These calculated values have been blurred a little, so none is exact.

Within the approximate r2SCAN approximation, the upper limit of the migration energy for three-dimensional diffusion for vacancy-assisted diffusion of substitutional In on Ti sites in TiO2 (titanium(IV) oxide) (I41/amd, #141, anatase, q = -5) (remark: The guest and the vacancy have formal charges of one sign, so they may repel, and be kept together only by the definition) takes the value about 2.2 eV.
System: AlSb(110) on top of ZnGa2O4(110); functional: approximate r²SCAN+rVV10 with HSE06 band edges; valence band offset of AlSb with respect to ZnGa2O4: about 3.63 eV.
Our approximate r2SCAN estimate of the dopant–vacancy binding energy (positive for a bound pair) for vacancy-assisted diffusion of substitutional Nb on Ir sites in Ir (iridium) (Fm-3m, #225, fcc) is -0.12 eV.
The value we adopt for the approximate r²SCAN+rVV10 with HSE06 band edges valence band offset of PtTe2 with respect to MgBr2 of monolayer MgBr2 stacked on monolayer PtTe2 (remark: this method failed a lab check: barrier for holes) is 3.23 eV.
Our approximate HSE06 estimate of the ΔEm for 3D migration for Co_{i} diffusion in SiGe (F-43m, #216, ordered zinc-blende, q = +1, unpaired electrons: 2) is about 1.0 eV.
According to approximate HSE06+SOC, the conduction band offset of MgTe with respect to Hg0.625Zn0.375Te for Hg0.625Zn0.375Te/MgTe on MgTe(001) equals 1.77 eV.
Property: conduction band offset of AgNbO3 with respect to SrTiO3; system: SrTiO3/AgNbO3 on SrTiO3(001) (remark: this method failed a lab check: barrier for electrons); approximate dielectric-dependent hybrid+SOC value: -0.60 eV.
According to approximate r²SCAN+rVV10 with HSE06 band edges, the valence band offset of YOI with respect to CdBr2 for monolayer CdBr2 stacked on monolayer YOI (remark: this method failed a lab check: barrier for holes) equals about 1.06 eV.
The (3+/+) charge transition level above the VBM that approximate PBE0 assigns to a Hf–vacancy defect pair (Hf_{Ga}–V_{O}) in beta-gallium sesquioxide (C2/m, #12) (remark: Hf_Ga–v_O(+3) has rearranged away from the named sites) is 3.68 eV.
Next is CrN(100) on top of Mg3NF3(100), where approximate r²SCAN+rVV10 with HSE06 band edges puts the conduction band offset of CrN with respect to Mg3NF3 at about -1.95 eV.
In the case of Co migration by the interstitial mechanism in GaAs (F-43m, zinc-blende, charge +1, unpaired electrons: 2) (remark: The search reached its limit of time before it had tried every likely hop, so a lower path is likelier than usual), the ΔEm for 3D migration from approximate r2SCAN is 0.5 eV.
Property: highest solute-jump saddle-point energy Esp; system: vacancy-assisted diffusion of substitutional Ga on Al sites in AlAs (aluminium arsenide) (F-43m, #216, zinc-blende, q = -3); approximate r2SCAN value: 1.84 eV.
Result for vacancy-assisted diffusion of substitutional F on O sites in ZnO (zinc monoxide) (P63mc, #186, wurtzite, q = +3) (remark: The guest and the vacancy have formal charges of one sign, so they may repel, and be kept together only by the definition; The lowest form's or the saddle's largest moves, in the smaller cell and then in HSE06, add up to over 0.8 Å, so HSE06's value is less sure), approximate r2SCAN level, upper limit of the migration energy for three-dimensional diffusion: about 1.7 eV.
